Surrogate-model predictions

Within estimated HSE06, carbon substituting for oxygen paired with an antimony atom occupying a tin site in rutile SnO2 in P42/mnm is found to have a defect-pair binding energy for C_O(+2) + Sb_Sn(+1) → C_O–Sb_Sn(+3) of -0.41 eV.

Within estimated HSE06, K on Al's site next to a vacancy of O in alpha-Al2O3 (remark: shallow levels aren't counted) is found to have a E_C − ε(+3/+2) of 8.05 eV.

Within ML-HSE06, a nearest-neighbor pair of a N_i interstitial and N at a C site in C in Fd-3m is found to have a binding energy for N_C(+1) + N_i(-1) → N_C–N_i(0) of 4.12 eV.

Interstitial copper diffusion in SiO2 in P3221 (α-quartz, charge 0) was studied in ML-estimated r2SCAN, where its rate-limiting migration barrier equals 0.09 eV.

Interstitial fluorine diffusion in Ir in Fm-3m (fcc) was studied in ML-estimated r2SCAN, where its kinetic barrier to long-range diffusion equals 1.48 eV.

Within ML-estimated HSE06, Cu on the C sublattice directly beside the N-on-C substitution in 4H-SiC (remark: shallow levels aren't counted) is found to have a (-1/-2) level measured from the valence band maximum of 2.34 eV.

Within estimated HSE06, the Fe_Si-Ga_Si complex in zinc-blende SiGe (an ordered alloy) is found to have a binding energy with pair and constituents neutral of 0.35 eV.

Within ML-predicted HSE06, O occupying one Hf site paired with substitutional Be on the Hf site at nearest-neighbour distance in monoclinic HfO2 (remark: shallow levels aren't counted) is found to have a transition level above valence band (-3/-4) of 3.8 eV.

Within surrogate hybrid DFT (HSE06), W on La's site next to interstitial vanadium (V, which isn't a vacancy) in rhombohedral LaAlO3 in R-3c is found to have a binding energy (positive if they attract) (Fermi level at the valence band's top) of -1.05 eV.

Within ML-HSE06, Ag on In's site next to Zn on In's site in ZB InP is found to have a binding energy (positive if they attract) (Fermi level at the valence band's top) of 0.29 eV.

An extra Co atom between lattice sites adjacent to the O monovacancy in monoclinic ZrO2 in P21/c was studied in estimated HSE06 (remark: shallow levels aren't counted), where its +4/+3 thermodynamic level (from VBM) equals 2.05 eV.

Within estimated HSE06, the +5 state of interstitial As in ZrSiO4 (zircon-type) is found to have a migration enthalpy of 1.52 eV.

Within ML-HSE06, a Fe interstitial beside a Bi_Si substitution in diamond cubic Si (remark: shallow levels aren't counted) is found to have a transition level for +2/+1 relative to the VBM of 0.33 eV.

Zirconium hopping via vacancies in GaSb in F-43m (zinc-blende, on Ga's site, paired with a vacancy of Ga, charge -2) was studied in surrogate HSE06, where its migration barrier equals 2.04 eV.

The +1 state of the Fe interstitial in Si2N2O (orthorhombic) was studied in ML-estimated HSE06, where its kinetic barrier to long-range diffusion equals 0.47 eV.

Within surrogate HSE06, a nearest-neighbor pair of Ga in place of one Mg atom and C at an O site in MgO in Fm-3m (remark: shallow levels aren't counted) is found to have a location of ε(+1/0) above the valence band edge of 2.64 eV.

A nearest-neighbor pair of a La_Zn substitution and a boron atom occupying an indium site in InGaZnO4 in P2/m (an ordered alloy) was studied in ML-estimated HSE06, where its binding energy (positive if they attract) (B_In(+1) + La_Zn(+1) → B_In–La_Zn(+2)) equals 0.28 eV.

Within ML-HSE06, Li on Al's site next to interstitial N in wurtzite AlN (remark: shallow levels aren't counted) is found to have a thermodynamic +2/+1 level above the valence band of 0.89 eV.

Se on O's site next to interstitial Li in anatase TiO2 was studied in surrogate HSE06 (remark: shallow levels aren't counted), where its energy of the +3/+1 transition above the valence band top equals 1.82 eV.

Within ML-predicted HSE06, Mg on W's site next to Sn on W's site in 2H-WSe2 in P63/mmc (remark: shallow levels aren't counted) is found to have a -1/-2 level, VBM-referenced of 0.51 eV.

Within surrogate r2SCAN, the +3 state of mobile interstitial La in CaF2 (fluorite-type) is found to have a long-range migration barrier of 3.03 eV.

Within ML-HSE06, a magnesium atom occupying a gallium site paired with niobium substituting for gallium in cubic GaP is found to have a binding energy of the pair in charge state +1 of 0.68 eV.

Within ML-predicted r2SCAN, I migration by the interstitial mechanism in La2O3 in P-3m1 (hexagonal, charge -1) is found to have a migration barrier of 0.91 eV.

The K_In-Li_In pair in CuAu-I ordered InGaAs2 (an ordered alloy) was studied in ML-estimated HSE06, where its fixed-charge binding energy (q = 0) equals 0.98 eV.

Within ML-predicted HSE06, the nearest-neighbour pair of substitutional Sn on the B site and substitutional W on the B site in bulk hexagonal BN is found to have an energy lowering upon pairing, Sn_B(-1) + W_B(+1) → Sn_B–W_B(0) of 1.78 eV.

Phosphorus hopping via vacancies in GaAs in F-43m (zinc-blende, on As's site, paired with a vacancy of As, charge -2) was studied in surrogate r2SCAN, where its long-range migration barrier equals 2.59 eV.

The Mn_Ga substitutional defect as a nearest neighbour of W substituting for Ga in alpha-GaN was studied in ML-estimated HSE06, where its binding energy (positive if they attract) (Mn_Ga(-1) + W_Ga(+2) → Mn_Ga–W_Ga(+1)) equals 1.27 eV.

The Ag_Ge-H_i complex in germanium was studied in estimated HSE06, where its association energy for Ag_Ge(-1) + H_i(-1) → Ag_Ge–H_i(-2) equals 0.97 eV.

Si on Zn's site next to interstitial N in zinc-blende ZnS was studied in ML-predicted HSE06, where its complex binding energy with E_F at the valence band's top equals -0.47 eV.

Within estimated r2SCAN, substitutional Sc on the Co sublattice diffusing with a Co vacancy in fluorite-type CoSi2 is found to have a migration enthalpy of 2.6 eV.

Within estimated HSE06, Ca on Zn's site next to Mg on Zn's site in wurtzite ZnO in P63mc is found to have a fixed-charge binding energy (q = 0) of -0.02 eV.

The Ag_N-V_N pair in TaN in P-6m2 (WC-type) was studied in ML-r2SCAN, where its migration barrier equals 4.73 eV.